Task: estimate the ML-r2SCAN meta-GGA result for CrSi3 on amorphous Al2O3 (remark: a learned potential made the glass; this method failed a lab check).
Answer: effective work function (EWF) 4.2 eV

Task: estimate the ML-r2SCAN meta-GGA result for a crystalline HfRuC2 gate on amorphous HfO2 (remark: a learned potential made the glass; this method failed a lab check).
Answer: effective work function (EWF) 4.4 eV

Q: What does ML-r2SCAN meta-GGA give for a FeSi gate on amorphous ZrO2 (remark: a learned potential made the glass; this method failed a lab check)?
A: The effective work function (EWF) is 4.1 eV.

Task: estimate the ML-r2SCAN meta-GGA result for Ni3Al on amorphous ZrO2 (remark: a learned potential made the glass; this method failed a lab check).
Answer: effective work function (EWF) 4.2 eV

Task: estimate the ML-r2SCAN meta-GGA result for an AgTa gate on amorphous Al2O3 (remark: a learned potential made the glass; this method failed a lab check).
Answer: effective work function (EWF) 3.9 eV

Q: What does ML-r2SCAN meta-GGA give for largely disordered AlZr on amorphous HfSiO4 with 2 O/nm² between them (remark: a learned potential made the glass; this method failed a lab check)?
A: The effective work function (EWF) is 3.9 eV.

Task: estimate the ML-r2SCAN meta-GGA result for a crystalline HfZr gate on amorphous HfSiO4, interfacial oxygen 7 nm⁻² (remark: a learned potential made the glass; this method failed a lab check).
Answer: effective work function (EWF) 3.9 eV

Task: estimate the ML-r2SCAN meta-GGA result for a crystalline TaTiC2 gate on amorphous HfSiO4, interfacial oxygen 2 nm⁻² (remark: a learned potential made the glass; this method failed a lab check).
Answer: effective work function (EWF) 5.6 eV

Task: estimate the ML-r2SCAN meta-GGA result for a Be3Lu gate on amorphous Al2O3 (remark: a learned potential made the glass; this method failed a lab check).
Answer: effective work function (EWF) 3.5 eV

Q: What does ML-r2SCAN meta-GGA give for a PtV gate on amorphous HfO2 (remark: a learned potential made the glass; this method failed a lab check)?
A: The effective work function (EWF) is 4.2 eV.

Q: What does ML-r2SCAN meta-GGA give for OsRe on amorphous ZrO2 (remark: a learned potential made the glass; this method failed a lab check)?
A: The effective work function (EWF) is 4.4 eV.

Q: What does ML-r2SCAN meta-GGA give for a Ru3Ta gate on amorphous ZrO2 (remark: a learned potential made the glass; this method failed a lab check)?
A: The effective work function (EWF) is 4.3 eV.

Task: estimate the ML-r2SCAN meta-GGA result for a largely disordered Au3Cr gate on amorphous HfSiO4 (remark: a learned potential made the glass; this method failed a lab check).
Answer: effective work function (EWF) 4.8 eV

Q: What does ML-r2SCAN meta-GGA give for a Pt3Lu gate on amorphous ZrO2 (remark: a learned potential made the glass; this method failed a lab check)?
A: The effective work function (EWF) is 4.5 eV.

Q: What does ML-r2SCAN meta-GGA give for a W3Tl gate on amorphous HfO2 (remark: a learned potential made the glass; this method failed a lab check)?
A: The effective work function (EWF) is 4.0 eV.

Q: What does ML-r2SCAN meta-GGA give for a crystalline Mo3NbN4 gate on amorphous Al2O3 (remark: a learned potential made the glass; this method failed a lab check)?
A: The effective work function (EWF) is 3.6 eV.

Q: What does ML-r2SCAN meta-GGA give for a crystalline Mo3HfN4 gate on amorphous Al2O3 (remark: a learned potential made the glass; this method failed a lab check)?
A: The effective work function (EWF) is 3.5 eV.

Q: What does ML-r2SCAN meta-GGA give for a crystalline CaV gate on amorphous ZrO2 (remark: a learned potential made the glass; this method failed a lab check)?
A: The effective work function (EWF) is 3.5 eV.

Q: What does ML-r2SCAN meta-GGA give for a crystalline Ta3WNb4 gate on amorphous HfO2 (remark: a learned potential made the glass; this method failed a lab check)?
A: The effective work function (EWF) is 3.8 eV.

Q: What does ML-r2SCAN meta-GGA give for a largely disordered Ba3Nb gate on amorphous Al2O3, interfacial oxygen 7 nm⁻² (remark: a learned potential made the glass; this method failed a lab check)?
A: The effective work function (EWF) is 3.0 eV.

Q: What does ML-r2SCAN meta-GGA give for crystalline ZrIrC2 on amorphous HfSiO4 (remark: a learned potential made the glass; this method failed a lab check)?
A: The effective work function (EWF) is 4.5 eV.

Task: estimate the ML-r2SCAN meta-GGA result for an AuZr gate on amorphous HfO2, interfacial oxygen 4.5 nm⁻² (remark: a learned potential made the glass; this method failed a lab check).
Answer: effective work function (EWF) 3.8 eV

Task: estimate the ML-r2SCAN meta-GGA result for Sr3Nb on amorphous HfSiO4 with 4.5 O/nm² between them (remark: a learned potential made the glass; this method failed a lab check).
Answer: effective work function (EWF) 3.7 eV

Q: What does ML-r2SCAN meta-GGA give for LuMo on amorphous ZrO2 (remark: a learned potential made the glass; this method failed a lab check)?
A: The effective work function (EWF) is 3.6 eV.